Machine-learning estimates, not calculations

Q: What does surrogate r2SCAN+rVV10 give for MnGa(001) on a VIr₃(111) substrate?
A: The work of separation (WoS) is 4.85 J m-2.

Task: estimate the surrogate r2SCAN+rVV10 result for Pt₂Si(101) on a NbAs(001) substrate.
Answer: work of separation (WoS) 3.99 J m-2

Task: estimate the surrogate r2SCAN+rVV10 result for CuZn(110) on Zr-ended SrZrO3(010) (orthorhombic perovskite structure) (remark: this method failed a lab check: a work of adhesion's change between two substrates).
Answer: interfacial cleavage energy 1.04 J m-2

Q: What does surrogate r2SCAN+rVV10 give for a Cd(0001) coating on BaWO₄(101) (scheelite type) (remark: this method failed a lab check: a work of adhesion's change between two substrates)?
A: The interfacial cleavage energy is 0.45 J m-2.

Task: estimate the surrogate r2SCAN+rVV10 result for a K(110) coating on Mo₂C(111) (ζ-Fe2N type) (remark: this method has passed no lab check, and failed one on pairs that react).
Answer: interfacial cleavage energy 1.02 J m-2

Task: estimate the surrogate r2SCAN+rVV10 result for CuMnAs(001) on a Sr₃V₂O₈(011̄2) substrate (remark: this method failed a lab check: work of separation).
Answer: work of separation (WoS) 0.89 J m-2

Q: What does surrogate r2SCAN+rVV10 give for Cr₃C(001) on a TaAs₂(201̄) substrate?
A: The work of separation (WoS) is 4.04 J m-2.

Task: estimate the surrogate r2SCAN+rVV10 result for HfSi(001) on a CoSn₂(101) substrate.
Answer: work of separation (WoS) 1.96 J m-2

Task: estimate the surrogate r2SCAN+rVV10 result for Mg(0001) on a KAgO(101) substrate (remark: this method failed a lab check: work of separation).
Answer: work of separation (WoS) 0.8 J m-2

Task: estimate the surrogate r2SCAN+rVV10 result for WP₂(010) on an InOF(011) substrate (remark: this method failed a lab check: work of separation).
Answer: work of separation (WoS) 0.85 J m-2

Q: What does surrogate r2SCAN+rVV10 give for Pm-3m TbHg(110) on Pnma Ca2SiO4(010) (remark: this method failed a lab check: work of separation)?
A: The work of separation (WoS) is 1.5 J m-2.

Task: estimate the surrogate r2SCAN+rVV10 result for FePt(101) on a ScSb(100) substrate.
Answer: work of separation (WoS) 2.19 J m-2

Task: estimate the surrogate r2SCAN+rVV10 result for NaMgF₃(001) on an AlP(110) substrate.
Answer: work of separation (WoS) 1.34 J m-2

Task: estimate the surrogate r2SCAN+rVV10 result for Ag₂ZnSiS₄(010) on a PrOI(001) substrate.
Answer: work of separation (WoS) 0.25 J m-2

Q: What does surrogate r2SCAN+rVV10 give for HfRu(100) on an AlGaAs₂(001) [zincblende (100)] substrate (remark: this method failed a lab check: work of separation)?
A: The work of separation (WoS) is 2.94 J m-2.

Q: What does surrogate r2SCAN+rVV10 give for Pbcn Rh2O3(001) on Fm-3m RbI(110)?
A: The work of separation (WoS) is 1.02 J m-2.

Task: estimate the surrogate r2SCAN+rVV10 result for K₂PtS₂(011) on a CaAgP(101̄0) substrate.
Answer: work of separation (WoS) 0.65 J m-2

Q: What does surrogate r2SCAN+rVV10 give for MgRh₂O₄(110) on a CoCr₂O₄(110) substrate?
A: The work of separation (WoS) is 4 J m-2.

Q: What does surrogate r2SCAN+rVV10 give for Immm Sr2PdO3(101) on R-3m La2GeI2(0001)?
A: The work of separation (WoS) is 0.45 J m-2.

Task: estimate the surrogate r2SCAN+rVV10 result for Pb(001) on Ti2N(110) (anti-rutile structure) (remark: this method has passed no lab check, and failed one on pairs that react).
Answer: interfacial cleavage energy 2.15 J m-2

Task: estimate the surrogate r2SCAN+rVV10 result for SrGa₄(112) on a GdSb(100) substrate.
Answer: work of separation (WoS) 1.34 J m-2

Q: What does surrogate r2SCAN+rVV10 give for TaSe₃(001) on a Nb₃Si₂(110) substrate?
A: The work of separation (WoS) is 2.65 J m-2.

Task: estimate the surrogate r2SCAN+rVV10 result for BaZnO₂(101̄0) on an InSe(0001) [P6₃/mmc] substrate.
Answer: work of separation (WoS) 0.41 J m-2

Task: estimate the surrogate r2SCAN+rVV10 result for BaZrO₃(100) on a ZnSb(010) substrate.
Answer: work of separation (WoS) 0.56 J m-2

Q: What does surrogate r2SCAN+rVV10 give for NiTe₂(0001) on a Pt₃Ge₂(100) substrate?
A: The work of separation (WoS) is 1.76 J m-2.

Q: What does surrogate r2SCAN+rVV10 give for Nb₂GaC(0001) on an Ag₂MoO₄(111) substrate (remark: this method failed a lab check: work of separation)?
A: The work of separation (WoS) is 2.31 J m-2.

Task: estimate the surrogate r2SCAN+rVV10 result for Pmmn CuTe(001) on P-3m1 Co2AlSi2(01-11).
Answer: work of separation (WoS) 0.56 J m-2

Task: estimate the surrogate r2SCAN+rVV10 result for Pb(111) on LiF(110) (rock salt structure) (remark: this method failed a lab check: a work of adhesion's change between two substrates).
Answer: interfacial cleavage energy 0.31 J m-2

Task: estimate the surrogate r2SCAN+rVV10 result for I-42d ZnSnAs2(100) on Pnma CaZrO3(010).
Answer: work of separation (WoS) 1.13 J m-2

Task: estimate the surrogate r2SCAN+rVV10 result for Imma MgB7(001) on R-3m Ba3Nb2O8(0001).
Answer: work of separation (WoS) 1.09 J m-2

Task: estimate the surrogate r2SCAN+rVV10 result for P63/mmc Zn(10-10) on R-3m CaGa2As2(10-14) (remark: this method failed a lab check: work of separation).
Answer: work of separation (WoS) 0.91 J m-2

Q: What does surrogate r2SCAN+rVV10 give for TiAlN₂(110) [rock salt (100)] on a Ta(110) substrate?
A: The work of separation (WoS) is 2.69 J m-2.